Surrogate-model predictions

P42/n Zr3Ge(100) on Fm-3m Co(100) was studied in ML-predicted r²SCAN+rVV10, where its separation work equals 3.88 J/m^2.
Within ML-predicted r²SCAN+rVV10, P6/mmm VB2(10-11) on Pnma ZrGe(110) is found to have a separation work of 2.31 J/m^2.
Pm-3m YMg(100) on P4/nmm NdOBr(001) was studied in ML-predicted r²SCAN+rVV10 (remark: this method failed a lab check: work of separation), where its separation work equals 0.64 J/m^2.
a Pm-3m SrTiO3(110)/Fm-3m K2PtCl6(110) junction was studied in ML-predicted r²SCAN+rVV10, where its separation work equals 0.37 J/m^2.
Within ML-predicted r²SCAN+rVV10, a Fd-3m YRh2(110)/I-42m Ag2ZnSnS4(001) junction (remark: this method failed a lab check: work of separation) is found to have a separation work of 2.25 J/m^2.
a Pm-3m YB6(110)/P21/m TaSe3(001) junction was studied in ML-predicted r²SCAN+rVV10, where its separation work equals 1.13 J/m^2.
Within ML-predicted r²SCAN+rVV10, an I-4 Cu2ZnSnS4(100)/P21/m HfSe3(001) junction is found to have a separation work of 0.19 J/m^2.
Within ML-predicted r²SCAN+rVV10, a P63/mmc Ru(0001)/C2/m Ti8Se3(20-1) junction is found to have a separation work of 4.94 J/m^2.
Within ML-predicted r²SCAN+rVV10, P-31m CaSb2O6(10-12) on Fd-3m La2Hf2O7(110) is found to have a separation work of 1.17 J/m^2.
Within ML-predicted r²SCAN+rVV10, a R-3 ZnPdF6(0001)/P63/mmc BaAgSb(0001) junction is found to have a separation work of 2.36 J/m^2.
an Im-3m W(110)/P-3m1 HfS2(0001) junction was studied in ML-predicted r²SCAN+rVV10 (remark: this method failed a lab check: work of separation), where its separation work equals 1.45 J/m^2.
I4/mmm NbGa3(001) on P-43m Cu3TaS4(100) was studied in ML-predicted r²SCAN+rVV10 (remark: this method failed a lab check: work of separation), where its separation work equals 1.66 J/m^2.